Sc2Pt5Ga (Cmmm, No. 65), (110) face / an ML model of the study of adsorption in HSE06 (starting from r2SCAN's structures) / CO adsorption energy (HSE06): -1.40 eV
RuV(BO3)2 (R-3, No. 148), (0001) face, from the bulk band edges / ML-DFT (r2SCAN) / ionization energy: 4.05 eV
amorphous Hf43Zr30Al19Fe8 oxide / ML-DFT (r2SCAN) (remark: a learned potential made the glass) / static k value: 18.6
PbInTiS4 (Pnma, No. 62) / ML-r2SCAN, from the Fermi surface / mean free-carrier plasma frequency ωpl: 1.24 eV
Zn2Be3Te5 (Cmc21, No. 36), (010) face / ML-DFT (r2SCAN) / surface energy per unit area: 0.30 J/m2
melt-quenched amorphous Zr-Si-Ti-O (cation ratio Zr:Si:Ti = 58:27:15) / ML-r2SCAN+rVV10 (remark: a learned potential made the glass) / Young's modulus E: 111 GPa
Rb2HgCl4 (P21/m), (001) surface, from the bulk band edges / ML-r2SCAN+rVV10 / ionization energy: 6.19 eV
Sc2Ti2Zn2In2Se13 (I4/mcm, No. 140) / ML-r2SCAN+rVV10 / K0: 58 GPa